Estimated by a model fitted to DFT

4H-SiC, Ni_Si–V_Si pair [0] | surrogate r2SCAN | migration barrier: 4.44 eV
HfZrO4 (Pc), migration of interstitial chromium, ordered ferroelectric, charge +6 | ML-estimated HSE06 | diffusion barrier: 2.17 eV
bixbyite Sc2O3, interstitially diffusing Ta carrying total charge +2 | estimated r2SCAN | migration enthalpy: 2.42 eV